A fitted model's guesses for known or invented materials (not simulated directly):

Within ML-r²SCAN, averaged at 300 K, over all directions, Li2BeS2 [Ibam, no. 72] is found to have a ⟨mh*⟩ of 1.06 m0.
Hf4TiSn3O16 [P1] was studied in ML-r²SCAN, where its effective mass (holes) equals 3.4 m0.
Within ML-r²SCAN+rVV10, MgScAgTe2Se [P21/m, no. 11] is found to have an effective mass (holes) of 0.44 m0.
Na4Li8Zn9S15 [P3m1, no. 156] was studied in ML-r²SCAN, where its effective mass (holes) equals 1.26 m0.
Sr2P3 [P21/c, no. 14] was studied in ML-r²SCAN+rVV10, where its effective mass (holes) equals 1.43 m0.
RbPbNb3MoO12 [Cm, no. 8] was studied in ML-r²SCAN, where its effective mass (holes) equals 3.09 m0.
Within ML-r²SCAN, Ba3SrCd8P8 [P1, no. 1] is found to have an effective mass (holes) of 0.65 m0.
BeAl2Ta2O9 [R-3c, no. 167] was studied in ML-r²SCAN, where its effective mass (holes) equals 2.29 m0.
Within ML-r²SCAN, Sn10Bi3Sb2H15 [P2, no. 3] is found to have an effective mass (holes) of 0.44 m0.
Si11H15BF2 [P-1, no. 2] was studied in ML-r²SCAN+rVV10, where its effective mass (holes) equals 2.59 m0.
TlV(BO3)2 [P-1, no. 2] was studied in ML-r²SCAN+U, where its effective mass (holes) equals 3.06 m0.
Within ML-r²SCAN, Eu2Ge2O7 [Pnma, no. 62] is found to have an effective mass (holes) of 7.2 m0.
Within ML-r²SCAN, BaPdS2 [Cmcm, no. 63] is found to have an effective mass (holes) of 1.40 m0.
BaLaZnTaO6 [F-43m] was studied in ML-r²SCAN, where its effective mass (holes) equals 1.40 m0.
C8H10F3N3O3 [P-1] was studied in ML-r²SCAN+rVV10, where its effective mass (holes) equals 11.6 m0.
Within ML-r²SCAN, Fr2YUAlF14 [Imm2, no. 44] is found to have an effective mass (holes) of 17.7 m0.
La2YCr3As6O24 [P-1, no. 2] was studied in ML-r²SCAN+U, where its effective mass (holes) equals 18.8 m0.
Si(H2AsO4)(AsO4)·2H2O [P21, no. 4] was studied in ML-r²SCAN+rVV10, where its effective mass (holes) equals 13.1 m0.
Rb2U3TaO12 [C2/m, no. 12] was studied in ML-r²SCAN+U, where its effective mass (holes) equals 24.1 m0.
Within ML-r²SCAN, Fr2OsF6 [P-3m1] is found to have an effective mass (holes) of 41 m0.
CaZr2O2N2 [Cmc21, no. 36] was studied in ML-r²SCAN, where its effective mass (holes) equals 1.42 m0.
Tl2ThI6 [C2/c, no. 15] was studied in ML-r²SCAN+rVV10, where its effective mass (holes) equals 1.37 m0.
Within ML-r²SCAN, CaTeO4 [I41/a, no. 88] is found to have an effective mass (holes) of 6.6 m0.
RaSbO2I [Cmcm, no. 63] was studied in ML-r²SCAN+rVV10, where its effective mass (holes) equals 2.32 m0.
Within ML-r²SCAN+rVV10, Tb4N2Te3 [Pnna, no. 52] is found to have an effective mass (holes) of 0.50 m0.
Within ML-r²SCAN+rVV10, averaged at 300 K, NaSm3GeS7 [P63, no. 173] is found to have a ⟨mh*⟩ of 1.35 m0.
Cs2NaTaTe4 [Fmmm, no. 69] was studied in ML-r²SCAN+rVV10, where its effective mass (holes) equals 0.97 m0.
Within ML-r²SCAN+rVV10, RbCr5S8 [C2/m] is found to have an effective mass (holes) of 2.14 m0.
KTa(BO3)2 [R-3, no. 148] was studied in ML-r²SCAN, where its effective mass (holes) equals 2.81 m0.
H2BiAt [R-3m, no. 166] was studied in ML-r²SCAN+rVV10, where its effective mass (holes) equals 0.43 m0.
RaIn2Po4 [I422] was studied in ML-r²SCAN+rVV10, where its effective mass (holes) equals 0.52 m0.
Within ML-r²SCAN, Li3Ca2PN4 [C2/m, no. 12] is found to have an effective mass (holes) of 1.30 m0.